Approximate values from a learned model for real and hypothetical materials (not calculations).

[ML-r²SCAN+rVV10] C6N2Cl4 [P21/c], (100) surface: ionization potential (IP) = 6.71 eV
[ML-r2SCAN] Ni13Sb13Ta3Zr6 [I-42m]: formation energy per atom = -0.60 eV atom⁻¹
[ML-r2SCAN] Ba4Cu3Mg12Pt2Rh4 [C2/m]: plasma frequency ωp = 2.84 eV
[ML-r2SCAN] C19H16N2O2 [P-1]: electronic contribution to the dielectric constant from r2SCAN = 3.11
[ML-r²SCAN+U] Al3Fe4GdO12 [Pm]: estimated VBM–CBM gap = 2.50 eV
[ML-r2SCAN] B2PbSe4(1 0 2) [I422]: ionization potential (IP) = 5.63 eV
[ML-r2SCAN] B6Mo2Ni21(1 0 0) [Fm-3m]: γ_surf = 2.71 J m⁻²
[ML-HSE06 + spin-orbit coupling] Zn0.875Mg0.125Se0.625Te0.375/InxGa1−xP (x = 0.6875) heterojunction, strained to Si0.75Ge0.25 (001) (remark: this method failed a lab check): Ec(In0.6875Ga0.3125P) - Ec(Zn0.875Mg0.125Se0.625Te0.375) = -0.26 eV